Machine-learning estimates, not calculations

Calculations on Fm-3m Ir(110) on P63/mmc LiO(0001) with ML-predicted r2SCAN+rVV10 (remark: this method failed a lab check: work of separation) yield a W_sep of 1.19 J/m^2. With ML-predicted r2SCAN+rVV10, we obtain for hexagonal WC(10-10) on tetragonal Cu2ZnSiTe4(110) (remark: this method failed a lab check: work of separation) a W_sep of 1.19 J/m^2. With ML-predicted r2SCAN+rVV10, we obtain for hexagonal Pt2B(0001) on hexagonal HfB2(11-20) a W_sep of 4.43 J/m^2. Calculations on Ba(110) on Fe2P-structured Pd2Si(10−11) with ML-predicted r2SCAN+rVV10 (remark: this method has passed no lab check, and failed one on pairs that react) yield a W_sep of 2.24 J/m^2. With ML-predicted r2SCAN+rVV10, we obtain for cubic SrTiO3(100) on monoclinic Gd3BiO3(100) a W_sep of 1.95 J/m^2. Calculations on hexagonal Ti(0001) on orthorhombic Sc2Se3(001) with ML-predicted r2SCAN+rVV10 (remark: this method failed a lab check: work of separation) yield a W_sep of 1.97 J/m^2. Calculations on cubic YSb(100) on tetragonal TiAl(110) with ML-predicted r2SCAN+rVV10 yield a W_sep of 1.63 J/m^2. With ML-predicted r2SCAN+rVV10, we obtain for L12 VRh3(110) on cubic AlSb(110) (remark: this method failed a lab check: work of separation) a W_sep of 2.94 J/m^2. Calculations on hexagonal Ni3N(10-11) on TaN(10-10) (P-62m) with ML-predicted r2SCAN+rVV10 yield a W_sep of 4.46 J/m^2. Calculations on Pnnm OsP2(101) on F-43m GaAs(100) with ML-predicted r2SCAN+rVV10 yield a W_sep of 1.95 J/m^2. Calculations on cubic Ni3Ge(111) on rhombohedral KErTe2(10-14) with ML-predicted r2SCAN+rVV10 (remark: this method failed a lab check: work of separation) yield a W_sep of 1.24 J/m^2. With ML-predicted r2SCAN+rVV10, we obtain for hexagonal MnTe(10-10) on cubic K2PdCl6(111) a W_sep of 0.27 J/m^2.